Wherever a method is named below, the value is a machine-learned estimate of what it would give, not a calculation or measurement. Some random noise has been added.

Here the segregation energy for sulfur occupying one Si site placed at the vanadium digermanide-on-silicon(100) interface (remark: an idealized interface) is given by ML-predicted r²SCAN as about -2.61 eV.
In the case of a manganese–manganese defect pair (Mn_i–Mn_i) in zinc-blende ZnSe (F-43m, no. 216), the association energy for neutral pair from neutral constituents (isolated defects minus complex) from ML-predicted HSE06 is about 2.48 eV.
For a dopant-vacancy complex of composition Be2V in Ge after capturing an extra sulfur atom between lattice sites, we find the ML-predicted HSE06 sequential binding energy (energy with which the preformed neutral cluster holds one further neutral interstitial) to be about 5.16 eV.
With exchange and correlation described by ML-predicted r²SCAN, the interfacial segregation energy (energy at the preferred interface site, taking the semiconductor interior as zero) for an interface between CuAl and silicon(100) containing an extra niobium atom between lattice sites (remark: an idealized interface) is -1.5 eV.
